1. amorphous Na25Ta4Zr71: ML-r2SCAN (remark: a learned potential made the glass; the modulus is about 15% above a fully relaxed glass's) Young's modulus 41.8 GPa
2. amorphous Zn0.8In0.15Sn0.05O1.12: ML-r2SCAN+rVV10 (remark: a learned potential made the glass) Young's modulus 97 GPa
3. amorphous Al54Hf39Zr4Si3 oxynitride with 20% N: ML-r2SCAN+rVV10 (remark: a learned potential made the glass) Young's modulus 160 GPa
4. amorphous Mo49Nb14P16Ti21: ML-r2SCAN (remark: a learned potential made the glass; the modulus is about 15% above a fully relaxed glass's) Young's modulus 163 GPa
5. amorphous Co94Zr6: ML-r2SCAN (remark: a learned potential made the glass; the modulus is about 15% above a fully relaxed glass's) Young's modulus 154 GPa
6. amorphous In53Ga25As22 oxide: ML-r2SCAN+rVV10 (remark: a learned potential made the glass) Young's modulus 99 GPa
7. amorphous Ga17Te83: ML-r2SCAN+rVV10 (remark: a learned potential made the glass) Young's modulus 21.2 GPa
8. amorphous In0.73Sn0.24Ga0.03O1.62: ML-r2SCAN+rVV10 (remark: a learned potential made the glass) Young's modulus 113 GPa
9. amorphous Hf0.54Si0.38Ca0.08O1.92: ML-r2SCAN+rVV10 (remark: a learned potential made the glass) Young's modulus 102 GPa
10. amorphous H26N28Nb46 (ρ = 1.639 g/cm³): ML-r2SCAN+rVV10 (remark: a learned potential made the glass) Young's modulus 127 GPa
11. amorphous Ge0.53Hf0.22Si0.19Nb0.06O2.03: ML-r2SCAN+rVV10 (remark: a learned potential made the glass) Young's modulus 63 GPa
12. amorphous S10Se59Y19Zr12: ML-r2SCAN+rVV10 (remark: a learned potential made the glass) Young's modulus 45.3 GPa
13. amorphous Te0.53Zn0.33Hf0.14O1.67: ML-r2SCAN+rVV10 (remark: a learned potential made the glass) Young's modulus 59 GPa
14. amorphous Co72Zr21Sr7: ML-r2SCAN (remark: a learned potential made the glass; the modulus is about 15% above a fully relaxed glass's) Young's modulus 96 GPa
15. amorphous SiBOxNy (Si:B = 84:16, O:N = 44:56): ML-r2SCAN+rVV10 (remark: a learned potential made the glass) Young's modulus 161 GPa
16. amorphous Zr0.62Nb0.33B0.05O2.14: ML-r2SCAN+rVV10 (remark: a learned potential made the glass) Young's modulus 114 GPa
17. amorphous SiCaOxNy (Si:Ca = 67:33, O:N = 75:25): ML-r2SCAN+rVV10 (remark: a learned potential made the glass) Young's modulus 94 GPa
18. amorphous Nb73Ba27 oxide: ML-r2SCAN+rVV10 (remark: a learned potential made the glass) Young's modulus 55 GPa
19. amorphous Zn83In17 oxide: ML-r2SCAN+rVV10 (remark: a learned potential made the glass) Young's modulus 93 GPa
20. amorphous In0.61Y0.36Ga0.03O1.5: ML-r2SCAN+rVV10 (remark: a learned potential made the glass) Young's modulus 108 GPa
21. amorphous Si0.66Ti0.26Y0.08O1.96: ML-r2SCAN+rVV10 (remark: a learned potential made the glass) Young's modulus 69 GPa
22. amorphous Ca57W43: ML-r2SCAN (remark: a learned potential made the glass; the modulus is about 15% above a fully relaxed glass's) Young's modulus 31.8 GPa
23. amorphous As10Ba68Si22: ML-r2SCAN+rVV10 (remark: a learned potential made the glass) Young's modulus 21.4 GPa
24. amorphous Hf0.36Mg0.32Zn0.32O1.36: ML-r2SCAN+rVV10 (remark: a learned potential made the glass) Young's modulus 123 GPa